formula  functional  remark  static k value
Si0.58Te0.23Hf0.19O2 glass  ML-r²SCAN  a learned potential made the glass  7.8
Si0.79Ta0.15Al0.06O2.045 glass  ML-r²SCAN  a learned potential made the glass  4.97
Ge26Se58Te16 glass  ML-r²SCAN  a learned potential made the glass  10.0
In0.77Sn0.17Zn0.06O1.56 glass  ML-r²SCAN  a learned potential made the glass  15.9
melt-quenched amorphous 98SiO2-2La2O3 (mol%)  ML-r²SCAN  a learned potential made the glass  4.29
Hf0.53Y0.35Ti0.12O1.825 glass  ML-r²SCAN  a learned potential made the glass  20.2
Ge64Se23Sn13 glass  ML-r²SCAN  a learned potential made the glass  27.9
La0.5Si0.44Ta0.06O1.78 glass  ML-r²SCAN  a learned potential made the glass  14.8